crystal	space group	case	method	remark	result
Fr4Na7TlAs4S16	I-42m	-	ML-r²SCAN	-	total (electronic + ionic) dielectric constant 9.5
a-Si<sub>0.57</sub>B<sub>0.3</sub>Al<sub>0.13</sub>O<sub>x</sub>N<sub>y</sub> (N/(N+O) = 0.12)	-	-	ML-r2SCAN+rVV10	a learned potential made the glass	mass density ρ<sub>m</sub> 2.23 g/cm³
Rh(111) on W5Si3(101) (W5Si3 structure)	-	-	ML-r2SCAN+rVV10	this method failed a lab check	work of separation 5.04 J/m2
Ba<sub>2</sub>MgBeS<sub>4</sub>	Pmmn, orthorhombic	-	ML-HSE06, on the structure from r2SCAN+rVV10	-	electronic contribution to the relative permittivity at the HSE06 level 4.64
FeRe3O12	Ia-3	-	ML-r2SCANh	-	high-frequency relative permittivity 3.18
Sr<sub>2</sub>AlSbO<sub>5</sub>	P2<sub>1</sub>, monoclinic	-	ML-r²SCAN	-	rigidity modulus 34.6 GPa
amorphous B<sub>13</sub>Co<sub>74</sub>Fe<sub>13</sub> alloy	-	-	ML-r²SCAN	a learned potential made the glass	mass density ρ<sub>m</sub> 8.40 g/cm³
cubic NbN(100) on top of cubic Ba<sub>2</sub>MgWO<sub>6</sub>(100)	-	-	ML-r2SCAN+rVV10	this method failed a lab check	work of separation 1.90 J/m2
Mg<sub>2</sub>GaSbO<sub>6</sub>	P2<sub>1</sub>/c, monoclinic	-	ML-r²SCAN	-	total (electronic + ionic) dielectric constant 15.2
a-Si<sub>0.97</sub>B<sub>0.03</sub>O<sub>x</sub>N<sub>y</sub> (N/(N+O) = 0.16)	-	-	ML-r²SCAN	a learned potential made the glass	static relative permittivity 4.38
interface of Ba<sub>x</sub>Pb<sub>1−x</sub>TiO<sub>3</sub> (x = 0.5) with BaTiO<sub>3</sub>, pseudomorphic on PbHfO<sub>3</sub>(001)	-	-	an ML model of a dielectric-dependent hybrid+SOC	this method failed a lab check	electron barrier from Ba<sub>0.5</sub>Pb<sub>0.5</sub>TiO<sub>3</sub> into BaTiO<sub>3</sub> 0.02 eV
Ag(100)/1L-PdSe<sub>2</sub> contact	-	-	ML-r2SCAN+rVV10 with HSE06 band edges	this method failed a lab check	barrier height Φ<sub>Bn</sub> 0.68 eV
VCoSi/4H-SiC(0001) interface	-	-	ML-r2SCAN with HSE06 band edges	this method failed a lab check	barrier height Φ<sub>Bn</sub> 1.17 eV
Sn<sub>20</sub>Te<sub>3</sub>SeS<sub>16</sub>	P-3m1, trigonal	-	ML-r2SCAN+rVV10	-	bulk elastic modulus 44.1 GPa
Li<sub>4</sub>CdGe<sub>2</sub>Te<sub>9</sub>S<sub>7</sub>	P2<sub>1</sub>, monoclinic	temperature: 300	ML-r2SCAN+rVV10	-	average lattice thermal conductivity κ<sub>L</sub> at 300 K without isotope scattering (Boltzmann transport equation, r2SCAN) 0.60 W/(m·K)
Cu<sub>2</sub>Al<sub>2</sub>TeS<sub>3</sub>	C2, monoclinic	substitutional F impurity at the S site (F<sub>S</sub>), growth conditions most conducive to defect formation	ML-r2SCAN with HSE06 band edges	further charges may be stable	formation energy ΔE<sub>f</sub> with the Fermi level at the center of the bandgap 1.83 eV
a-Zr<sub>0.77</sub>Si<sub>0.19</sub>Ti<sub>0.04</sub>O<sub>2</sub>	-	-	ML-r2SCAN with HSE06's shift	a learned potential made the glass; this method failed a lab check	estimated optical gap E<sub>opt</sub> from Tauc extrapolation 4.88 eV
LaZn<sub>3</sub>Ga	Cmme, orthorhombic	-	ML-r²SCAN	-	plasma energy 4.93 eV
In7GaP8	F-43m	Zr on In's site	ML-HSE	further charges may be stable	transition level ε(+1/0) measured from the VBM 1.36 eV
K<sub>2</sub>MgSnTe<sub>4</sub>	I-42m, tetragonal	-	ML-r²SCAN	-	m<sub>h</sub>* 0.83 mₑ
La3Cr on amorphous HfO2	-	-	ML-r²SCAN	a learned potential made the glass	W<sub>sep</sub> (unrelaxed) 3.10 J/m2
a-Si<sub>0.94</sub>Ca<sub>0.06</sub>O<sub>1.94</sub>	-	-	ML-r2SCAN+rVV10	a learned potential made the glass	E<sub>form</sub> -2.99 eV atom⁻¹
MgS/In0.5625Al0.4375As0.4375Sb0.5625 on InP(001)	-	-	ML-HSE06+SOC	this method failed a lab check	electron barrier from MgS into In<sub>0.5625</sub>Al<sub>0.4375</sub>As<sub>0.4375</sub>Sb<sub>0.5625</sub> -0.38 eV
Cu2Sb on Cd2SeTe(110)	-	-	ML-r2SCAN with HSE06 band edges	this method failed a lab check	barrier height Φ<sub>Bn</sub> 0.07 eV
Pt<sub>3</sub>Ge	Pnma, orthorhombic	-	ML-GGA-PBEsol	-	rigidity modulus 43.1 GPa
Hf in Ag at 900 K	-	-	ML-r²SCAN	-	free energy of solute segregation to grain boundaries -0.08 eV
In<sub>3</sub>Ga<sub>4</sub>Al<sub>5</sub>As<sub>12</sub>	I-4, tetragonal	Al vacancy (V<sub>Al</sub>)	ML-HSE	further charges may be stable	transition level ε(0/-1) measured from the VBM 0.57 eV
CaLaGa<sub>3</sub>S<sub>7</sub>	P2<sub>1</sub>, monoclinic	substitutional C impurity at the S site (C<sub>S</sub>)	ML-DD-RSH-CAM	further charges may be stable	transition level ε(0/-1) measured from the VBM 1.57 eV
a-Co<sub>13</sub>Ge<sub>34</sub>La<sub>14</sub>Sb<sub>39</sub>	-	-	ML-r²SCAN	a learned potential made the glass	static relative permittivity 28.2
HgNiS<sub>2</sub>	R3m, rhombohedral	-	ML-GGA-PBEsol	-	estimated band gap 0.00 eV
RbPt5O8	F-43m	(100) surface	ML-r²SCAN	-	E<sub>surf</sub> 0.68 J/m2
PtCu<sub>2</sub>Au	P3<sub>1</sub>21, trigonal	-	ML-r²SCAN	-	plasma energy 5.36 eV